Machine-learning estimates, not calculations

We ran estimated r²SCAN+rVV10 on cubic SrPd$_2$(111)/tetragonal ScPO$_4$(110) (remark: this method failed a lab check: work of separation) and found that its interface separation energy is 1.2 J/m^2.
When hexagonal PdTe(10$\bar{1}$1)/orthorhombic IrSi(101) is calculated with estimated r²SCAN+rVV10, the interface separation energy is 2.04 J/m^2.
We ran estimated r²SCAN+rVV10 on the Ni(111)/BaF$_2$(110) interface (remark: this method failed a lab check: a work of adhesion's change between two substrates) and found that its work of interfacial separation per unit area is 0.51 J/m^2.
We ran estimated r²SCAN+rVV10 on tetragonal ZrSiS(001)/cubic BaO(100) (remark: this method failed a lab check: work of separation) and found that its interface separation energy is 0.51 J/m^2.
We ran estimated r²SCAN+rVV10 on fcc Cu(100)/tetragonal AgGaS$_2$(103) (remark: this method failed a lab check: work of separation) and found that its interface separation energy is 1.75 J/m^2.
When orthorhombic Hf$_3$AlN(021)/fcc Cu(110) is calculated with estimated r²SCAN+rVV10, the interface separation energy is 3.73 J/m^2.
We ran estimated r²SCAN+rVV10 on fcc Ag(100)/tetragonal HfH$_2$(112) and found that its interface separation energy is 1.92 J/m^2.
We ran estimated r²SCAN+rVV10 on tetragonal CoPt(100)/tetragonal Pd$_4$S(110) and found that its interface separation energy is 4.02 J/m^2.
We ran estimated r²SCAN+rVV10 on tetragonal Ag$_2$BaGeS$_4$(001)/rutile CoF$_2$(100) and found that its interface separation energy is 0.65 J/m^2.
When tetragonal TiAl$_3$(112)/C49 ZrSi$_2$(010) is calculated with estimated r²SCAN+rVV10, the interface separation energy is 3.59 J/m^2.
When cubic CaO(100)/orthorhombic CrSBr(001) is calculated with estimated r²SCAN+rVV10, the interface separation energy is 0.32 J/m^2.
When tetragonal GeO$_2$(100)/monoclinic InTaO$_4$(11$\bar{1}$) is calculated with estimated r²SCAN+rVV10, the interface separation energy is 0.69 J/m^2.
When rhombohedral Bi(0001)/hexagonal Tc(0001) is calculated with estimated r²SCAN+rVV10, the interface separation energy is 1.45 J/m^2.
We ran estimated r²SCAN+rVV10 on orthorhombic RbO(001)/L-Mg$_2$NF(001) and found that its interface separation energy is 0.29 J/m^2.
We ran estimated r²SCAN+rVV10 on Cmcm ScGe(001) on Fm-3m Cu(100) and found that its interface separation energy is 2.49 J/m^2.
We ran estimated r²SCAN+rVV10 on β-Mo$_2$N(101)/rock-salt KI(100) (remark: this method failed a lab check: work of separation) and found that its interface separation energy is 0.49 J/m^2.